Calculated results with some random noise added

Crystal, Symmetry, Case, Functional, Remark, Result
monoclinic ZrO2, P21/c, Al on Zr's site next to Ta on Zr's site, approximate DFT-HSE06, the host may rearrange around Al_Zr–Ta_Zr(+2), ε(2+/+) − Ev 0.34 eV
baddeleyite-type hafnium(IV) oxide, -, lithium interstitial adjacent to an aluminum-for-hafnium substitution, approximate DFT-HSE06, some electrons of Al_Hf–Li_i(-1) may be the host's own, ε(0/−) − Ev 5.74 eV
h-boron nitride, P63/mmc, silicon-for-boron substitution adjacent to boron on the nitrogen site, approximate DFT-HSE06, B_N–Si_B(-3) may not be converged, ε(−/3−) − Ev 4.92 eV
alpha-quartz SiO2, P3221, Al on Si's site next to Sn on Si's site, approximate DFT-HSE06, -, ε(+/0) − Ev -0.08 eV
hafnon (hafnium(IV) silicate), -, oxygen vacancy adjacent to a phosphorus-for-silicon substitution, approximate DFT-HSE06, -, ε(+/−) − Ev 6.27 eV
2H-aluminium nitride, -, titanium-for-aluminum substitution adjacent to a carbon-for-nitrogen substitution, approximate DFT-HSE06, at or just beyond a band edge in HSE06, ε(−/2−) − Ev 5.76 eV
beta-trisilicon tetranitride, -, silicon on the nitrogen site adjacent to a hafnium-for-silicon substitution, approximate DFT-HSE06, Hf_Si–Si_N(+4) may not be converged; Hf_Si–Si_N(+3) may not be converged, ε(4+/3+) − Ev 0.61 eV
corundum (aluminum(III) oxide), -, yttrium-for-aluminum substitution adjacent to a calcium-for-aluminum substitution, approximate DFT-HSE06, -, ε(2+/+) − Ev -0.01 eV